Compound	Space group	Method	Estimated band-gap deformation potential dE_g/d ln V [eV]
Na2AgGaAs2	Cmce	ML-r2SCAN meta-GGA	-3.20
MgSrSn2Se4	P2/m	ML-r²SCAN+rVV10	1.90
TiAs6SeS10	I41/a	ML-r2SCAN meta-GGA	0.29
Bi2YScO6	Pc	ML-r²SCAN+U	1.30
Ba2ZnHfS5	Cmc21	ML-r²SCAN+rVV10	2.69
PdSiS3	C2/m	ML-r²SCAN+rVV10	1.59
Be5Te4Se	Imm2	ML-r²SCAN+rVV10	2.60
IrP3O9	P-1	ML-r2SCAN meta-GGA	-1.29
Rb2Hg7S8	P-3m1	ML-r²SCAN+rVV10	0.25
fresnoite-type Na2VO(P2O7)	-	ML-r²SCAN+U	-0.13
Ca2Zn3Cd3S8	P-43m	ML-r²SCAN+rVV10	-2.50
Lu3RuO7	P21/m	ML-r2SCAN meta-GGA	1.47
Cs2La2TiPtO8	C2/c	ML-r2SCAN meta-GGA	-1.22
Rb8Ta6O19	R-3	ML-r2SCAN meta-GGA	-2.83
CeHf3Cu12Ag4S16	P1	ML-r2SCAN meta-GGA	-0.53
Gd5Si3W2O18	C2/m	ML-r²SCAN+U	0.03
SrCoSeO6	C2	ML-r²SCAN+U	0.89
KAsO3	Fd-3m	ML-r2SCAN meta-GGA	-8.69
CaPbW2O8	C2/m	ML-r2SCAN meta-GGA	2.63
SrPOSe3	P1	ML-r2SCAN meta-GGA	1.90
Cd2Sn2Sb3P	C2	ML-r²SCAN+rVV10	-4.23
Ca5As2O9(O2)	C2/c	ML-r2SCAN meta-GGA	-3.32
Tl3PbSe3	P21/c	ML-r²SCAN+rVV10	2.39
Ca2CrCuO7	Cm	ML-r²SCAN+U	0.56